Approximate values from a learned model for real and hypothetical materials:

monoclinic CuGaSe3Zn [Cm], substitutional Al on the Zn site by ML-DD-RSH-CAM (remark: further charges may be stable) => (0/+) defect level above the top of the valence band 1.7 eV
monoclinic C14H19NO3 [P21] by ML-r²SCAN+rVV10 => hole effective mass 11 m₀
monoclinic AlCu6O6V [P2] by ML-r2SCAN meta-GGA => formation enthalpy -1.4 eV per atom
Fm-3m Pt(111) on I-42d CuAsSb2(110) by ML-r²SCAN+rVV10 (remark: this method failed a lab check) => work of separation (WoS) 2.5 J/m²
amorphous La62Lu28Sr10 oxide by ML-r²SCAN with HSE06's shift (remark: a learned potential made the glass; this method failed a lab check) => estimated optical band gap Eg from the Tauc plot 4.8 eV
hexagonal C [P63/mmc], dilute Sc impurity by ML-r²SCAN+rVV10 => E_sol relative to the pure solute element 5.1 eV
silicon aluminum oxynitride glass (Si0.67Al0.33O1.523N0.208) by ML-HSE06 hybrid DFT (remark: a learned potential made the glass) => estimated gap with tail states 5.0 eV
monolayer SnS in contact with NbC (100) by ML-r²SCAN+rVV10 with HSE06 band edges (remark: this method failed a lab check) => n-type Schottky barrier 0.6 eV
tetragonal CuLu2Mg [P4/mmm] by ML-r2SCAN meta-GGA => bulk modulus B 59 GPa
triclinic BiGeO7SbSi [P-1], Va_{Bi} migration, ion charge: 3, path: the easiest by ML-HSE06 on a learned potential's paths => migration barrier 2.3 eV
orthorhombic BaKO [Pmma] by ML-DFT (PBEsol) => shear modulus G 5 GPa
Sn on top of AlN (000-1) by ML-r²SCAN with HSE06 band edges (remark: this method failed a lab check) => n-type Schottky barrier 2.9 eV